Output of a DFT surrogate for known or invented materials (not simulated directly).

Calculations on Sb4S5Cl2 [Pnma] with ML-r²SCAN+rVV10 shifted to the HSE06 gap yield an estimated onset above band gap of 0.203 eV.

Calculations on Ca10N5BrCl4 [R-3m] with ML-r²SCAN shifted to the HSE06 gap yield an estimated onset above band gap of 0.099 eV.

With ML-r²SCAN shifted to the HSE06 gap, we obtain for CsKGa2As2O7 [Imm2] an estimated onset above band gap of 0.175 eV.

With ML-r²SCAN+U+rVV10 shifted to the HSE06 gap, we obtain for Cs2WBr6 [C2/m] an estimated onset above band gap of 0.263 eV.

With ML-r²SCAN shifted to the HSE06 gap, we obtain for NaHg2Zn2As2P [R-3m] an estimated onset above band gap of 0.148 eV.

With ML-r²SCAN shifted to the HSE06 gap, we obtain for InTa3O9 [P21/m] an estimated onset above band gap of 0.331 eV.

With ML-r²SCAN+U shifted to the HSE06 gap, we obtain for NiMnF4 [Cmmm] an estimated onset above band gap of 0.533 eV.

With ML-r²SCAN+rVV10 shifted to the HSE06 gap, we obtain for KAgCeCl6 [P-31c] an estimated onset above band gap of 0.037 eV.

With ML-r²SCAN+rVV10 shifted to the HSE06 gap, we obtain for CaGaAlSe4 [P4/nbm] an estimated onset above band gap of 0.615 eV.

Calculations on Ba2Y2S5 [I4/mmm] with ML-r²SCAN shifted to the HSE06 gap yield an estimated onset above band gap of 0.847 eV.

With ML-r²SCAN shifted to the HSE06 gap, we obtain for Na3Ba2NpO6 [C2/m] an estimated onset above band gap of 0.284 eV.

With ML-r²SCAN shifted to the HSE06 gap, we obtain for RuS2 [Pa-3] an estimated onset above band gap of 0.832 eV.

With ML-r²SCAN shifted to the HSE06 gap, we obtain for Na2Li3F7 [Ccce] an estimated onset above band gap of 0.054 eV.

With ML-r²SCAN+U+rVV10 shifted to the HSE06 gap, we obtain for KPt2Cl6 [C2/m] an estimated onset above band gap of 0.084 eV.

Calculations on Fr2AgSb [Cmcm] with ML-r²SCAN+rVV10 shifted to the HSE06 gap yield an estimated onset above band gap of 0.386 eV.

Calculations on Sb2S3 [P2/m] with ML-r²SCAN+rVV10 shifted to the HSE06 gap yield an estimated onset above band gap of 0.243 eV.